Output of a DFT surrogate (not first-principles results):

Calculations on ScTi4Nb3W4C12 [Cmc2_1] with ML-r2SCAN yield a rigidity modulus of 208 GPa.

With ML-r2SCAN with HSE06's shift, we obtain for glassy Y0.4Zr0.35Hf0.25O1.8 (remark: a learned potential made the glass; this method failed a lab check) an estimated Tauc gap energy E_T of 5.29 eV.

With ML-r2SCAN, we obtain for In solute in Cu at 900 K a ΔG_seg at grain boundaries of -0.54 eV.

Calculations on glassy Se0.68Si0.22Ga0.1 with ML-r2SCAN+rVV10 (remark: a learned potential made the glass) yield a gravimetric density of 3.66 g/cm^3.

Calculations on As on Se's site in Th2Se5 [Pbcn] with ML-HSE06 (remark: further charges may be stable) yield an acceptor level (0/-) above E_v of 0.00 eV.

With an ML model of the study of adsorption in HSE06+D4 (starting from r2SCAN+rVV10's structures), we obtain for the (010) surface of Ba3GeO [Pbcm] an adsorption energy E_ads of CO calculated using HSE06 with the D4 dispersion correction of -1.13 eV.

With ML-r2SCAN, we obtain for ZrSi2 on InAlAs2(110) an interfacial energy of 0.56 J/m2.

Calculations on O diffusion via vacancies in KLa2Sb3O11 [Pn-3] (ion charge: -2, path: the easiest) with ML-HSE06 on a learned potential's paths yield an activation barrier for hopping of 0.76 eV.

With ML-r2SCAN+rVV10, we obtain for the (01-11) surface of MgBeF4 [P3_121] an E_vac − E_VBM of 9.47 eV.

With ML-r2SCAN, we obtain for NbMoC2 [P6_3/mmc] a bulk modulus B of 326 GPa.

Calculations on LiTl(110)/AgAuF4(101) with ML-r2SCAN+rVV10 with HSE06 band edges (remark: this method failed a lab check) yield a Schottky barrier to the conduction band of 0.76 eV.

With ML-HSE06, we obtain for MnNiPO6 [P4_2nm] an estimated band gap of 1.33 eV.

Calculations on the interface between TaB2 and Ge(111) with ML-r2SCAN with HSE06 band edges (remark: this method failed a lab check) yield a Schottky barrier to the conduction band of 0.65 eV.

Calculations on the (010) surface of Li3SbO4 [P2/c] with ML-r2SCAN yield an E_vac − E_VBM of 6.53 eV.

Calculations on Ta(110) on In2O3(110) (bixbyite structure) with ML-r2SCAN+rVV10 (remark: this method failed a lab check) yield a work of separation of 3.31 J/m2.

Calculations on RbZrGe3O [I4/mmm] with ML-r2SCAN yield a rigidity modulus of 30.2 GPa.

Calculations on La2Pd6Sb [Fm-3m] with ML-r2SCAN yield a plasma energy of 3.42 eV.

With ML-r2SCAN, quasi-harmonic to first order, we obtain for AlS3O9Cl3 [P-3] a r2SCAN-calculated average linear thermal expansivity at T = 300 K of 25.6 ×10⁻⁶ K⁻¹.

Calculations on double-layer Ta2Rh3Te5 with ML-r2SCAN+rVV10 (remark: this method failed a lab check) yield a work of separation of 0.373 J/m2.

Calculations on K2La5Ge2Te6 [P-3m1] with ML-r2SCAN+rVV10 yield an estimated band gap of 0.00 eV.

Calculations on BaZnF4(010)/monoclinic Al2O3(100), lattice match 2 with ML-r2SCAN+rVV10 with HSE06 band edges yield a valence band lineup (BaZnF4 measured from Al2O3) of -2.17 eV.

With ML-HSE06, we obtain for PaGeI4Br5 [P1] an estimated band gap of 2.14 eV.

Calculations on the CdSSe (Se fraction 0.625)/In0.25Al0.25Ga0.5As0.3125Sb0.6875 interface, pseudomorphic on InAs(001) with ML-HSE06 + SOC (remark: this method failed a lab check) yield a valence band lineup (CdS0.375Se0.625 measured from In0.25Al0.25Ga0.5As0.3125Sb0.6875) of -1.36 eV.

With ML-r2SCAN with hybrid band edges, we obtain for the a-Hf0.9In0.1O1.95–InSb interface (remark: a learned potential made the glass; this method failed a lab check) a conduction band lineup (Hf0.9In0.1O1.95 measured from InSb) of 2.89 eV.

With ML-r2SCAN+U, we obtain for BaMgO2 [Cmcm] a rigidity modulus of 45.6 GPa.

With ML-r2SCAN, we obtain for Zr2ZnGa [P4/mmm] a rigidity modulus of 42.6 GPa.

With ML-r2SCAN, we obtain for YGeNbO6 [P1] (remark: without LO-TO splitting) a highest phonon wavenumber at q = 0 (without LO–TO splitting) of 843 1/cm.

Calculations on glassy Se0.4As0.25S0.2Ge0.15 with ML-r2SCAN+D3 (remark: a learned potential made the glass) yield a ΔE_f of -0.11 eV atom⁻¹.

With ML-r2SCAN, we obtain for Sr3BiO6 [R-3] a plasma energy of 0.81 eV.

With ML-r2SCAN, we obtain for Ga7SiAs7Se8 [P4/nmm] an estimated band gap of 0.71 eV.

Calculations on glassy Ca0.35Si0.33La0.32O1.49 with ML-r2SCAN+rVV10 (remark: a learned potential made the glass) yield an energy of formation of -3.41 eV atom⁻¹.

Calculations on amorphous SiAlOxNy (Si:Al = 60:40, O:N = 80:20) with ML-r2SCAN (remark: a learned potential made the glass) yield a ΔE_f of -2.55 eV atom⁻¹.